Machine-learning estimates, not calculations

When mobile interstitial Lu in the +3 charge state in CaF2 (fluorite-type) is calculated with ML-predicted r2SCAN, the migration barrier is 2.95 eV.

When the Mg_Sn-Mg_Sn pair in rutile SnO2 in P42/mnm is calculated with ML-HSE06, the binding energy (positive if they attract) (Mg_Sn(-2) + Mg_Sn(-1) → Mg_Sn–Mg_Sn(-3)) is -0.1 eV.

We ran ML-estimated HSE06 on Re on the Al sublattice paired with a single Sn atom replacing Al at nearest-neighbour distance in alpha-Al2O3 in R-3c (remark: shallow levels aren't counted) and found that its CBM-referenced depth of ε(+5/+4) is 8.07 eV.

When Ga occupying one Al site directly beside a single Mo atom replacing Al in rhombohedral LaAlO3 in R-3c is calculated with estimated HSE06, the complex binding energy, Ga_Al(0) + Mo_Al(+1) → Ga_Al–Mo_Al(+1) is 0.06 eV.

We ran estimated HSE06 on the F_O-Sc_Ga complex in β-Ga2O3 and found that its energy lowering upon pairing, F_O(+1) + Sc_Ga(0) → F_O–Sc_Ga(+1) is 0.08 eV.

We ran ML-HSE06 on a complex of In on the Si site and Re replacing a Si atom in zinc-blende SiGe in F-43m (an ordered alloy) and found that its charge-conserving binding energy for In_Si(-1) + Re_Si(0) → In_Si–Re_Si(-1) is 0.12 eV.

When interstitial B atoms with charge +3 in bixbyite Y2O3 is calculated with ML-estimated r2SCAN, the migration barrier is 2.05 eV.

We ran ML-estimated HSE06 on Sn_i with charge 0 in YOF (rhombohedral) and found that its long-range migration barrier is 1.46 eV.

When interstitial Cu next to interstitial N in silicon is calculated with ML-predicted HSE06, the binding energy when E_F lies at the conduction band's bottom is 1.37 eV.

We ran estimated HSE06 on S(i)^0 in GaP (zinc-blende) and found that its migration barrier is 0.94 eV.

We ran surrogate HSE06 on the Cu_Zr substitutional defect in the first coordination shell of the Al-on-Zr substitution in monoclinic ZrO2 in P21/c (remark: shallow levels aren't counted) and found that its transition level above valence band (-3/-4) is 3.28 eV.

We ran estimated HSE06 on Al occupying one Hf site immediately neighbouring Sr occupying one Hf site in ferroelectric orthorhombic HfO2 and found that its pair binding energy (Al_Hf(0) + Sr_Hf(0) → Al_Hf–Sr_Hf(0)) is 1.45 eV.

When a nearest-neighbor pair of a Li_i interstitial and a Cr atom at an interstitial site in orthorhombic Si2N2O is calculated with estimated HSE06, the fixed-charge binding energy for Cr_i(0) + Li_i(-1) → Cr_i–Li_i(-1) is 1.26 eV.

We ran ML-predicted r2SCAN on the interstitial W atom with charge 0 in quartz-type GeO2 and found that its migration enthalpy is 1.8 eV.

When the C_La-Mn_La pair in hexagonal La2O3 is calculated with ML-HSE06 (remark: shallow levels aren't counted), the thermodynamic -5/-7 level above the valence band is 4.71 eV.

We ran surrogate r2SCAN on the +1 state of the interstitial Te atom in ZnS in F-43m (zinc-blende) and found that its migration barrier is 0.66 eV.